Surrogate-model predictions

| compound | method | remark | result |
|---|---|---|---|
| α-Pt2Si(112) on top of L21 Co2FeAl(110) | estimated r²SCAN+rVV10 | - | ideal work of separation (W_sep) 4.33 J m-2 |
| Ru(0001)/CaWO4(001) | estimated r²SCAN+rVV10 | this method failed a lab check: a work of adhesion's change between two substrates | separation work 0.94 J m-2 |
| P63/mmc Tm(0001) on I41/amd YSi2(103) | estimated r²SCAN+rVV10 | - | ideal work of separation (W_sep) 2.57 J m-2 |
| perovskite Ti3AlN(110) on top of cubic RbH(110) | estimated r²SCAN+rVV10 | this method failed a lab check: work of separation | ideal work of separation (W_sep) 1.41 J m-2 |
| Rh(111) on N-ended TaN(0001) (tungsten carbide structure) | estimated r²SCAN+rVV10 | this method has passed no lab check, and failed one on pairs that react | separation work 3.08 J m-2 |
| orthorhombic GeSe(001) on top of cubic BN(100) | estimated r²SCAN+rVV10 | - | ideal work of separation (W_sep) 1.52 J m-2 |
| orthorhombic Mo2C(101) on top of hexagonal Ho(0001) | estimated r²SCAN+rVV10 | - | ideal work of separation (W_sep) 3.97 J m-2 |
| AlB2-type ThNi2(10-11) on top of tetragonal Zr3GeO8(001) | estimated r²SCAN+rVV10 | this method failed a lab check: work of separation | ideal work of separation (W_sep) 2.5 J m-2 |
| hexagonal Ta5N6(10-10) on top of cubic CsPbF3(110) | estimated r²SCAN+rVV10 | this method failed a lab check: work of separation | ideal work of separation (W_sep) 1.52 J m-2 |
| orthorhombic Ag2O3(010) on top of cubic HfO2(110) | estimated r²SCAN+rVV10 | - | ideal work of separation (W_sep) 2.43 J m-2 |
| tetragonal Sn(100) on top of hexagonal MoC(11-20) | estimated r²SCAN+rVV10 | - | ideal work of separation (W_sep) 2.49 J m-2 |
| P63mc MoN(10-10) on F-43m ZnSe(110) | estimated r²SCAN+rVV10 | this method failed a lab check: work of separation | ideal work of separation (W_sep) 1.6 J m-2 |
| rhombohedral HgIn(01-12) on top of cubic NiAl(110) | estimated r²SCAN+rVV10 | - | ideal work of separation (W_sep) 1.67 J m-2 |
| L12 HfIr3(100) on top of hcp Os(10-11) | estimated r²SCAN+rVV10 | - | ideal work of separation (W_sep) 6.15 J m-2 |
| tetragonal MnIr(112) on top of orthorhombic V2B3(010) | estimated r²SCAN+rVV10 | - | ideal work of separation (W_sep) 4.77 J m-2 |
| cubic FeNi3(100) on top of cubic PbSe(100) | estimated r²SCAN+rVV10 | this method failed a lab check: work of separation | ideal work of separation (W_sep) 2.04 J m-2 |
| rhombohedral ZnPtF6(01-12) on top of orthorhombic PbO(100) | estimated r²SCAN+rVV10 | - | ideal work of separation (W_sep) 0.49 J m-2 |
| orthorhombic IrSi(101) on top of rhombohedral RbNdSe2(10-14) | estimated r²SCAN+rVV10 | this method failed a lab check: work of separation | ideal work of separation (W_sep) 0.97 J m-2 |
| P63/mmc Ti3Al(0001) on P4/nmm LaOF(100) | estimated r²SCAN+rVV10 | this method failed a lab check: work of separation | ideal work of separation (W_sep) 1.38 J m-2 |
| orthorhombic PdF4(100) on top of rhombohedral NaBiO3(0001) | estimated r²SCAN+rVV10 | - | ideal work of separation (W_sep) 1.05 J m-2 |
| La(111) on B-ended MgB2(10−14) (aluminium diboride structure) | estimated r²SCAN+rVV10 | this method has passed no lab check, and failed one on pairs that react | separation work 2.48 J m-2 |
| Pm-3m ZrIr3(111) on I41/amd Sn(100) | estimated r²SCAN+rVV10 | - | ideal work of separation (W_sep) 3.1 J m-2 |
| monoclinic Pt5Se4(001) on top of face-centered cubic Ni(110) | estimated r²SCAN+rVV10 | - | ideal work of separation (W_sep) 2.31 J m-2 |
| B2 YAg(111) on top of β′-TaRu(101) | estimated r²SCAN+rVV10 | - | ideal work of separation (W_sep) 3.02 J m-2 |